A fitted model's guesses for known or invented materials

ScGa/ZnTe (110)
functional: ML-r²SCAN with HSE06 band edges
remark: this method failed a lab check
electron barrier: 0.81 eV

Hf/3C-SiC (110)
functional: ML-r²SCAN with HSE06 band edges
remark: this method failed a lab check
electron barrier: 0.40 eV

Ni2Ge/Si (111)
functional: ML-r²SCAN with HSE06 band edges
remark: this method failed a lab check
electron barrier: 0.51 eV

La3Se4/Ge (001)
functional: ML-r²SCAN with HSE06 band edges
remark: this method failed a lab check
electron barrier: 0.28 eV